## Cu4O4Sr (P-1), (100) surface plane
ML-r2SCAN+U+rVV10 results
IP: 4.56 eV

## InSc5 (Amm2)
ML-DFT (PBEsol) results
K0: 62 GPa

## Al0.6875Ga0.3125N/In0.375Al0.5Ga0.125N on In0.25Al0.75N(0001)
ML-HSE06 + spin-orbit coupling results
remark: this method failed a lab check
ΔEc (second layer relative to the first layer): -1.22 eV

## TiPdGe/AlGaN2(0001)
ML-r2SCAN with HSE06 band edges results
remark: this method failed a lab check
n-type barrier height: 1.22 eV

## Rh5Mg3Si2 (P4/mbm)
ML-r2SCAN meta-GGA results
plasma energy: 3.83 eV

## ZrPbTl2Se4 (P21)
ML-r2SCAN+rVV10 results
conduction-band effective mass: 0.57 mₑ

## KTa0.75Nb0.25O3/BiGaO3 on NdScO3(001)
an ML model of a dielectric-dependent hybrid + spin-orbit coupling results
remark: this method failed a lab check
ΔEv (first layer relative to the second layer): -0.79 eV

## MoCa3O6 (R3), (11-20) surface plane
ML-r2SCAN+rVV10 results
surface energy γ: 1.24 J m-2

## P63/mmc La(0001) on I-4 InPS4(100)
ML-r2SCAN+rVV10 with HSE06 band edges results
remark: this method failed a lab check
n-type barrier height: 1.21 eV

## CaAgI3 (Pnma), (111) surface
ML-r2SCAN+rVV10 results
IP: 6.16 eV

## amorphous Hf61Si21Ta18 oxide
ML-r2SCAN+rVV10 results
remark: a learned potential made the glass
energy of formation: -3.41 eV/atom

## NaGe2N3 (Cmc21), interstitial N
ML-r2SCAN with HSE06 band edges results
remark: further charges may be stable
(+1/0) thermodynamic transition level above the valence band edge: 1.67 eV